Machine-learning estimates for possibly hypothetical materials

compound  theory  electron barrier [eV]
Ga(010) on Sr-ended SrZrO3(101) (orthorhombic perovskite structure)  ML-r2SCAN+rVV10 with HSE06 band edges  1.4
Sn (100)/La₂SiO₅ (100)  ML-r2SCAN+rVV10 with HSE06 band edges  2.6
Cd (0001)/GaN (101̄0)  ML-r2SCAN+rVV10 with HSE06 band edges  1.2
Ni(111) on BaF2(111) (fluorite structure)  ML-r2SCAN+rVV10 with HSE06 band edges  3.4
V (110)/WO₃ (1̄01)  ML-r2SCAN+rVV10 with HSE06 band edges  -0.1
W (110)/SnO₂ (101)  ML-r2SCAN+rVV10 with HSE06 band edges  -0.3
Tl (0001)/Cu₂O (111)  ML-r2SCAN+rVV10 with HSE06 band edges  0.8
Sb (0001)/Zr-terminated CaZrO₃ (010)  ML-r2SCAN+rVV10 with HSE06 band edges  3.0
Fe (110)/polar orthorhombic hafnia-structured HfO₂ (110)  ML-r2SCAN+rVV10 with HSE06 band edges  2.4
Mo (110)/LaOBr (001)  ML-r2SCAN+rVV10 with HSE06 band edges  1.2
CuAu (101)/LiGaO₂ (100)  ML-r2SCAN+rVV10 with HSE06 band edges  2.1
Ga (010)/Si₂N₂O (110)  ML-r2SCAN+rVV10 with HSE06 band edges  4.0